Rough figures, taken from calculations and perturbed at random.

Turning to monoclinic ZnV2O6 (201) with a cubic Rb2S (111) overlayer, the approximate r²SCAN+rVV10 with HSE06 band edges valence band discontinuity ΔEv (positive if higher in the film) amounts to about 3.0 eV.
The table lists the approximate DFT (r2SCAN) E_bind (Ga_Si (q = -1) + S_Si (q = +1) ⇌ (Ga_Si–S_Si) (q = 0), positive = bound) for the S_Si–Ga_Si pair in silicon-I as about 1.1 eV.
For the valence band discontinuity ΔEv (positive if higher in the film) for cubic TiNiSn (110) with a rhombohedral Sr2NI (10-14) overlayer, the approximate r²SCAN+rVV10 with HSE06 band edges value is -1.45 eV.
For a system consisting of MoTeS/MoSe2 bilayer (remark: this method failed a lab check: barrier for holes), the approximate r²SCAN+rVV10 with HSE06 band edges valence band discontinuity ΔEv (positive if higher in the bottom layer) is 0.65 eV.
The approximate DFT (r2SCAN) functional places the minimum segregation energy for Ru dissolved in Pt at 750 K at -0.1 eV.
Within approximate DFT (r2SCAN), the E_mig along [0 0 1] for diffusion of interstitial Co in polar orthorhombic hafnium oxide (Pca21, q = 0, unpaired electrons: 1) comes to 1.72 eV.
We report the approximate DFT (r2SCAN) dopant energy at the interface relative to that in bulk Si0.75Ge0.25 for B substituting for Ge or Si at the Si0.75Ge0.25/Si(110) heterointerface (1.19×10¹⁴/cm²) (remark: the alloy is an ordered stand-in) as about 0.02 eV.
The approximate hybrid DFT (HSE06) data give the (2+/0) charge transition level below the CBM for the As_C–As_C pair in cubic carbon (C) (Fd-3m) (remark: As_C–As_C(0) has rearranged away from the named sites; the host may rearrange around As_C–As_C(0); As_C–As_C(0) may not be converged) as 2.36 eV.
For Mo dissolved in Ru at 900 K, approximate DFT (r2SCAN) gives the minimum segregation energy as about -0.2 eV.
For vanadium dissolved in Ag at 600 K, the minimum segregation energy at the approximate DFT (r2SCAN) level of theory is about 0.29 eV.
With the approximate hybrid DFT (HSE06) functional, the E_bind (neutral defects, positive = bound) for the O_N–Ga_Al pair in wurtzite aluminum nitride (P63mc) works out to 0.5 eV.
